Properties predicted by machine learning:

Compound & Theory & Remark & Result \\
\hline
Pb$_2$ZrTiO$_6$(110) (I4mm) [perovskite (100)]/SrNb$_2$O$_6$(010) (P2$_1$/c) heterointerface & ML-r2SCAN+rVV10 with HSE06 band edges & - & valence band offset (Pb$_2$ZrTiO$_6$ relative to SrNb$_2$O$_6$) 1.52 eV \\
Cs$_2$O(10$\bar{1}$4) (R$\bar{3}$m)/GeTe(11$\bar{2}$0) (R3m) heterointerface & ML-r2SCAN+rVV10 with HSE06 band edges & - & valence band offset (Cs$_2$O relative to GeTe) -0.17 eV \\
MgAl$_2$O$_4$(100) (Fd$\bar{3}$m)/BiO$_2$(100) (C2/c) heterointerface & ML-r2SCAN+rVV10 with HSE06 band edges & - & valence band offset (MgAl$_2$O$_4$ relative to BiO$_2$) -0.88 eV \\
CsS(011) (Immm)/InGaAs$_2$(001) (P$\bar{4}$m2) [zincblende (100)] heterointerface & ML-r2SCAN+rVV10 with HSE06 band edges & - & valence band offset (CsS relative to InGaAs$_2$) -1.10 eV \\
Ba$_3$TiS$_5$(001) (I4/mcm)/Sr$_4$P$_2$O(001) (I4/mmm) heterointerface & ML-r2SCAN+rVV10 with HSE06 band edges & - & valence band offset (Ba$_3$TiS$_5$ relative to Sr$_4$P$_2$O) -0.41 eV \\
As$_2$Te$_3$(001) (C2/m)/BiSe$_2$(10$\bar{1}$) (C2/m) heterointerface & ML-r2SCAN+rVV10 with HSE06 band edges & - & valence band offset (As$_2$Te$_3$ relative to BiSe$_2$) 0.47 eV \\
ErNiSb(110) (F$\bar{4}$3m)/Zr$_3$GeO$_8$(101) (I$\bar{4}$2m) heterointerface & ML-r2SCAN+rVV10 with HSE06 band edges & 4f levels left out & valence band offset (ErNiSb relative to Zr$_3$GeO$_8$) 4.21 eV \\
I41/amd TbAsO4(100) on F-43m BP(110) & ML-r2SCAN+rVV10 with HSE06 band edges & 4f levels left out & valence band offset (TbAsO$_4$ relative to BP) -3.82 eV \\